# Learned estimates of DFT results for known or invented materials (not calculations)

Calculations on amorphous Sb31As45S24 with ML-r²SCAN+rVV10 (remark: a learned potential made the glass) yield a Young's modulus of elasticity of 27.2 GPa.
Calculations on Ba3(AsO4)2 [R-3m] with ML-DFT-HSE06 yield a total (electronic + ionic) dielectric constant of 17.3.
Calculations on a-Ga$_{0.24}$Ge$_{0.04}$Se$_{0.45}$S$_{0.27}$ with ML-r²SCAN with HSE06's shift (remark: a learned potential made the glass; this method failed a lab check) yield an estimated optical band gap (Tauc) of 1.57 eV.
With ML-r²SCAN+rVV10, we obtain for a-SiBO$_x$N$_y$ (Si:B = 75:25, O:N = 80:20) (remark: a learned potential made the glass) a ΔE$_{form}$ of -2.42 eV atom⁻¹.
With ML-DFT-r2SCAN, we obtain for the (110) surface of Ba2SrCr2O6 [C2/m] an IP of 2.54 eV.
Calculations on the point defect H$_{\mathrm{i}}$ in Cu$_3$KTe$_2$ [No. 12] (at the chemical potential limit most favorable to the defect) with ML-r²SCAN with HSE06 band edges (remark: further charges may be stable) yield an E$_{form}$ (E$_F$ at midgap) of 1.10 eV.
With ML-DFT-r2SCAN, we obtain for Nd3Pt [Pnma] an E$_{form}$ of -0.66 eV atom⁻¹.
Calculations on a-Zr$_{0.73}$Si$_{0.17}$Ti$_{0.1}$O$_2$ with ML-r²SCAN with HSE06's shift (remark: a learned potential made the glass; this method failed a lab check) yield an estimated optical band gap (Tauc) of 4.60 eV.
Calculations on a-Ba$_{0.87}$Ga$_{0.13}$O$_{1.065}$ with ML-DFT-r2SCAN (remark: a learned potential made the glass) yield a static dielectric constant of 17.5.
Calculations on interstitial H in Bi7Ta3O18 [P1] with an ML model of the study of a defect (r²SCAN, against HSE06's band edges, with one trapped carrier's self-interaction removed) (remark: further charges may be stable) yield a defect formation energy E$_f$ (E$_F$ at midgap, most favorable chemical potentials) of 0.26 eV.
Calculations on I on Se's site in RhPSe [P213] with ML-DFT-HSE06 (remark: further charges may be stable) yield a (+1/0) charge transition level above the VBM of 1.82 eV.
Calculations on CuAu(101) on CaSnO3(001) (orthorhombic perovskite structure) with ML-r²SCAN+rVV10 with HSE06 band edges yield an electron barrier height of 1.07 eV.
With ML-r²SCAN+rVV10, we obtain for a-Sn$_{0.59}$Zr$_{0.31}$Hf$_{0.1}$O$_2$ (remark: a learned potential made the glass) a mass density (ρ) of 6.50 g/cm3.
Calculations on a (111) slab of AsSc$_2$Sn [No. 63] with ML-DFT-r2SCAN yield a WF of 4.09 eV.
With ML-DFT-r2SCAN, we obtain for CN$_7$Ti$_8$ [No. 225] (remark: without LO-TO splitting) a highest Γ-point phonon frequency of 678 cm-1.
With ML-DFT-r2SCAN, we obtain for Cu$_6$Pd$_7$Sc$_8$Zn$_{13}$Zr$_5$ [No. 38] an incompressibility of 114 GPa.
Calculations on the (112) surface of Mo2CSn5 [P4/mmm] with ML-RPBE yield a N adsorption energy (RPBE) of -0.24 eV.
Calculations on the point defect Zn$_{\mathrm{Ga}}$ in Ga$_3$O$_7$P [No. 160] with ML-r²SCAN with HSE06 band edges (remark: further charges may be stable) yield a (0/-1) charge transition level above the VBM of 1.87 eV.
With ML-DFT-r2SCAN, we obtain for AsCs$_2$NaS$_4$ [No. 12] an effective mass (holes) of 2.83 m_0.
Calculations on Cl$_6$K$_2$PbSn [No. 14] with ML-r²SCAN+rVV10 yield an effective mass (holes) of 0.41 m_0.
With ML-DFT-r2SCAN, we obtain for FrSb(PO4)2 [P-3] an incompressibility of 31.7 GPa.
With ML-r²SCAN+rVV10, we obtain for amorphous Al51Si49 oxynitride with 50% N (remark: a learned potential made the glass) a Young's modulus of elasticity of 184 GPa.
With ML-r²SCAN+rVV10 with HSE06 band edges, we obtain for single-layer BiOCl/CoSi$_2$(111) (remark: this method failed a lab check) an electron barrier height of 0.24 eV.
Calculations on NaCrP2S6 [Fdd2] with ML-r²SCAN and r²SCAN+rVV10 yield a total (electronic + ionic) dielectric constant of 7.5.